Surrogate-model predictions

With estimated r2SCAN+rVV10, we obtain for rhodium monotelluride (10-11) on an iridium (111) substrate a work of separation W<sub>sep</sub> of 2.27 J/m^2.

With estimated r2SCAN+rVV10, we obtain for copper (110) on a barium hexafluorogermanate (01-12) substrate (remark: this method failed a lab check: work of separation) a work of separation W<sub>sep</sub> of 0.6 J/m^2.

Calculations on pentatitanium trisilicide (0001) on a TiRe (100) substrate with estimated r2SCAN+rVV10 yield a work of separation W<sub>sep</sub> of 5.22 J/m^2.

With estimated r2SCAN+rVV10, we obtain for Ta<sub>3</sub>Al<sub>2</sub>C (100) on a KHgF<sub>3</sub> (100) substrate (remark: this method failed a lab check: work of separation) a work of separation W<sub>sep</sub> of 4.22 J/m^2.

Calculations on a lanthanum (001)/Al-terminated Ta<sub>2</sub>AlC (0001) (211 MAX type) stack with estimated r2SCAN+rVV10 (remark: this method has passed no lab check, and failed one on pairs that react) yield a work of separation W<sub>sep</sub> of 2.32 J/m^2.

Calculations on trimolybdenum silicide (100) on a magnesium cyanamide (01-12) substrate with estimated r2SCAN+rVV10 (remark: this method failed a lab check: work of separation) yield a work of separation W<sub>sep</sub> of 1.16 J/m^2.

Calculations on niobium diselenide (0001) on a dititanium oxide (0001) substrate with estimated r2SCAN+rVV10 yield a work of separation W<sub>sep</sub> of 3.17 J/m^2.

With estimated r2SCAN+rVV10, we obtain for Zr<sub>3</sub>Si (100) on an indium(I) iodide (010) substrate (remark: this method failed a lab check: work of separation) a work of separation W<sub>sep</sub> of 1.6 J/m^2.

Calculations on dinickel germanide (101) on a zirconium digermanide (021) substrate with estimated r2SCAN+rVV10 yield a work of separation W<sub>sep</sub> of 2.71 J/m^2.

Calculations on ZrIr<sub>3</sub> (110) on a VNi<sub>3</sub> (001) substrate with estimated r2SCAN+rVV10 yield a work of separation W<sub>sep</sub> of 5.54 J/m^2.

With estimated r2SCAN+rVV10, we obtain for CuBSe<sub>2</sub> (110) on a calcium chromate (101) substrate a work of separation W<sub>sep</sub> of 0.84 J/m^2.

With estimated r2SCAN+rVV10, we obtain for TaRu (110) on a magnesium molybdate (110) substrate (remark: this method failed a lab check: work of separation) a work of separation W<sub>sep</sub> of 1.81 J/m^2.

Calculations on a gold (001)/magnesium fluoride (110) (rutile type) stack with estimated r2SCAN+rVV10 (remark: this method failed a lab check: a work of adhesion's change between two substrates) yield a work of separation W<sub>sep</sub> of 0.53 J/m^2.

With estimated r2SCAN+rVV10, we obtain for osmium (0001) on a Zr<sub>5</sub>Ge<sub>3</sub> (10-10) substrate a work of separation W<sub>sep</sub> of 4.71 J/m^2.

With estimated r2SCAN+rVV10, we obtain for a titanium (0001)/W-terminated ditungsten boride (001) (CuAl2 type) stack (remark: this method has passed no lab check, and failed one on pairs that react) a work of separation W<sub>sep</sub> of 5.64 J/m^2.

With estimated r2SCAN+rVV10, we obtain for Ir<sub>2</sub>Si (100) on a strontium tungstate (001) substrate (remark: this method failed a lab check: work of separation) a work of separation W<sub>sep</sub> of 0.97 J/m^2.

With estimated r2SCAN+rVV10, we obtain for niobium-tin (100) on a lanthanum gallate (100) substrate (remark: this method failed a lab check: work of separation) a work of separation W<sub>sep</sub> of 2.01 J/m^2.

Calculations on barium stannate (100) on a SrAs (10-10) substrate with estimated r2SCAN+rVV10 yield a work of separation W<sub>sep</sub> of 2.02 J/m^2.

Calculations on P6/mmm ThNi2(0001) on Cmcm ZrSi(001) with estimated r2SCAN+rVV10 yield a work of separation W<sub>sep</sub> of 4.14 J/m^2.

Calculations on zirconium monogermanide (010) on a platinum silicide (101) substrate with estimated r2SCAN+rVV10 yield a work of separation W<sub>sep</sub> of 2.63 J/m^2.

Calculations on copper vanadium selenide (110) on a neodymium gallate (001) substrate with estimated r2SCAN+rVV10 yield a work of separation W<sub>sep</sub> of 1 J/m^2.

Calculations on VFeSb (110) on an InGaP<sub>2</sub> (100) [zincblende (110)] substrate with estimated r2SCAN+rVV10 yield a work of separation W<sub>sep</sub> of 2.71 J/m^2.

Calculations on Pmn21 Te2SO7(010) on Fd-3m Ge(100) with estimated r2SCAN+rVV10 yield a work of separation W<sub>sep</sub> of 0.45 J/m^2.

With estimated r2SCAN+rVV10, we obtain for Fm-3m Fe3Si(111) on Fm-3m Au(111) a work of separation W<sub>sep</sub> of 3.21 J/m^2.

With estimated r2SCAN+rVV10, we obtain for diiridium phosphide (110) on a scandium trialuminide (100) substrate a work of separation W<sub>sep</sub> of 4.18 J/m^2.

Calculations on niobium diboride (10-11) on a bismuth diselenide (100) substrate with estimated r2SCAN+rVV10 (remark: this method failed a lab check: work of separation) yield a work of separation W<sub>sep</sub> of 1.35 J/m^2.

With estimated r2SCAN+rVV10, we obtain for Pm-3m LaCd(111) on Fm-3m NdS(100) a work of separation W<sub>sep</sub> of 1.12 J/m^2.

With estimated r2SCAN+rVV10, we obtain for P-6m2 MoC(10-10) on I4/mcm CoSn2(110) a work of separation W<sub>sep</sub> of 2.65 J/m^2.

Calculations on NbRuSb (100) on a ruthenium diantimonide (010) substrate with estimated r2SCAN+rVV10 yield a work of separation W<sub>sep</sub> of 2.04 J/m^2.

With estimated r2SCAN+rVV10, we obtain for YGe<sub>3</sub> (010) on a beryllium oxide (10-10) substrate (remark: this method failed a lab check: work of separation) a work of separation W<sub>sep</sub> of 1.07 J/m^2.

Calculations on V<sub>2</sub>GaC (0001) on a manganese phosphorus trisulfide (001) substrate with estimated r2SCAN+rVV10 (remark: this method failed a lab check: work of separation) yield a work of separation W<sub>sep</sub> of 3.16 J/m^2.

With estimated r2SCAN+rVV10, we obtain for P4mm BaTiO3(110) on F-43m CuI(100) a work of separation W<sub>sep</sub> of 0.49 J/m^2.